{"formula": "HfSi(210) (Pnma) on LaFeO₃(100) (Pnma)", "xc": "ML-r2SCAN+rVV10", "remark": "this method failed a lab check", "separation work [J/m^2]": 2.0}
{"formula": "Au(111) (Fm-3m) on BaSnF₆(10-10) (R-3)", "xc": "ML-r2SCAN+rVV10", "remark": "this method failed a lab check", "separation work [J/m^2]": 0.3}
{"formula": "LaSe(100) (Fm-3m) on Cu₃NbSe₄(100) (P-43m)", "xc": "ML-r2SCAN+rVV10", "remark": "this method failed a lab check", "separation work [J/m^2]": 1.1}
{"formula": "Ag(111) (Fm-3m) on MgGeAs₂(100) (I-42d), fit 3", "xc": "ML-r2SCAN+rVV10", "remark": "this method failed a lab check", "separation work [J/m^2]": 1.3}
{"formula": "LaAlO₃(01-12) (R-3c) on Pr₂O₂S(0001) (P-3m1), fit 2", "xc": "ML-r2SCAN+rVV10", "remark": "this method failed a lab check", "separation work [J/m^2]": 1.4}
{"formula": "Ca₄Al₆O₁₃(100) (I-43m) on BeSe(110) (F-43m)", "xc": "ML-r2SCAN+rVV10", "remark": "this method failed a lab check", "separation work [J/m^2]": 0.7}
{"formula": "ZrGe₂(010) (Cmcm) on BaF₂(110) (Fm-3m)", "xc": "ML-r2SCAN+rVV10", "remark": "this method failed a lab check", "separation work [J/m^2]": 0.8}
{"formula": "Cr₂O₃(0001) (R-3c) on GaAs(111)A (F-43m), fit 3", "xc": "ML-r2SCAN+rVV10", "remark": "this method failed a lab check", "separation work [J/m^2]": 1.2}
{"formula": "F-43m BAs(110) on Fm-3m CdF2(110), fit 3", "xc": "ML-r2SCAN+rVV10", "remark": "this method failed a lab check", "separation work [J/m^2]": 1.3}
{"formula": "In(001) (I4/mmm) on BAs(110) (F-43m)", "xc": "ML-r2SCAN+rVV10", "remark": "this method failed a lab check", "separation work [J/m^2]": 1.1}
{"formula": "CaS(100) (Fm-3m) on SrSe(100) (Fm-3m)", "xc": "ML-r2SCAN+rVV10", "remark": "this method failed a lab check", "separation work [J/m^2]": 0.6}
{"formula": "R-3m KTbS2(10-14) on I4/mmm NbGa3(001)", "xc": "ML-r2SCAN+rVV10", "remark": "this method failed a lab check", "separation work [J/m^2]": 1.0}
{"formula": "Pm-3m BaNbO3(110) on Pmc21 AlGaN2(010) [wurtzite (10-10)]", "xc": "ML-r2SCAN+rVV10", "remark": "this method failed a lab check", "separation work [J/m^2]": 1.6}
{"formula": "ZrW₂(111) (Fd-3m) on SrTiO₃(110) (Pm-3m), fit 2", "xc": "ML-r2SCAN+rVV10", "remark": "this method failed a lab check", "separation work [J/m^2]": 2.7}
{"formula": "ScAlN₂(100) (Pmc2₁) [wurtzite (11-20)] on YRh₂(111) (Fd-3m)", "xc": "ML-r2SCAN+rVV10", "remark": "this method failed a lab check", "separation work [J/m^2]": 2.9}
{"formula": "SrNb₄O₆(001) (P4/mmm) on InGaAs₂(001) (P-4m2) [zincblende (100)]", "xc": "ML-r2SCAN+rVV10", "remark": "this method failed a lab check", "separation work [J/m^2]": 1.1}